Every entry in this file is a machine-learned estimate of what the listed functional would return, not a calculated or measured result. Some random noise has been added.

As for a substitutional Sb atom at the interface of Ge (110) with an overlayer of VGe₂ (remark: an idealized interface), the segregation energy (energy change on moving the dopant from inside the semiconductor to its most stable interface site) with surrogate DFT-r2SCAN comes out at -1.41 eV.
The table lists the surrogate DFT-r2SCAN interface segregation energy (referenced to the dopant inside the semiconductor, negative if the best interface site attracts it) for C at a site normally held by Si at the W/Si (110) interface (remark: an idealized interface) as -1.1 eV.
If you need the segregation energy (final minus initial energy as the dopant leaves the semiconductor interior for the best interface site) for the P-on-Si substitution at the junction of Tm and SiGe (001) (remark: an idealized interface), surrogate DFT-r2SCAN gives -1.65 eV.
Using surrogate DFT-r2SCAN, we find that the bulk-to-interface segregation energy for an interstitial Au atom at the boundary between SiGe (001) and a film of HfGe (remark: an idealized interface) is -2.6 eV.
For ScNi₂Ga on Si (001) with an extra Cr atom between lattice sites at the interface (remark: an idealized interface), we find the surrogate DFT-r2SCAN segregation energy (negative when the best interface site is more stable than a site inside the semiconductor) to be -1.8 eV.
The table lists the surrogate DFT-r2SCAN best-site segregation energy for the P-on-Si substitution located at the Si (110)/Pd boundary (remark: an idealized interface) as -2.3 eV.
Note that the surrogate DFT-r2SCAN dopant segregation energy for V₂C on Si (001) with Bi on the Si sublattice at the interface (remark: an idealized interface) is about -1.3 eV.
If surrogate DFT-r2SCAN is used for the Mg-on-Si substitution at the Ti₅Sn₃/Si (001) interface (remark: an idealized interface), the resulting interfacial dopant segregation energy is -3.14 eV.
For the best-site segregation energy of the Ge-on-Si substitution at the buried interface of VGe₂-covered Si (001) (remark: an idealized interface), surrogate DFT-r2SCAN yields about 0.11 eV.
According to surrogate DFT-r2SCAN, the bulk-to-interface transfer energy (dopant energy at the best interface site minus that in the semiconductor) for an interface between a-Mg₀.₈Al₀.₂O₁.₁ and Si (001) containing an interstitial Nb atom (remark: an idealized interface; a learned potential made the glass) equals 1.4 eV.
According to surrogate DFT-r2SCAN, the segregation energy (final minus initial energy as the dopant leaves the semiconductor interior for the best interface site) for interstitial vanadium at the interface of Nb₃Ga₂ on Si (110) (remark: an idealized interface) equals -2.71 eV.
[surrogate DFT-r2SCAN] The segregation energy (negative when the best interface site is more stable than a site inside the semiconductor) for Nb at an interstitial site at an interface site in the V₅Si₃ (relaxed from COD 1539602)/SiGe (110) stack (remark: an idealized interface) is about -2.9 eV.
For the ZrGe/Ge (001) heterointerface hosting one Se atom in place of a host Ge atom (remark: an idealized interface), the surrogate DFT-r2SCAN interface segregation energy (referenced to the dopant inside the semiconductor, negative if the best interface site attracts it) is about -2.83 eV.
For interstitial F at the buried interface of CoAl-covered Si (001) (remark: an idealized interface), the surrogate DFT-r2SCAN segregation energy (final minus initial energy as the dopant leaves the semiconductor interior for the best interface site) is about -2.5 eV.
If surrogate DFT-r2SCAN is used for one Se atom in place of a host Si atom located at the SiGe (001)/Hf₂Ga boundary (remark: an idealized interface), the resulting interface segregation energy is about -3.4 eV.
For the VH₂ (relaxed from COD 1538936)/Si (001) heterointerface hosting a single Al atom replacing Si (remark: an idealized interface), we find the surrogate DFT-r2SCAN bulk-to-interface segregation energy to be -1.55 eV.
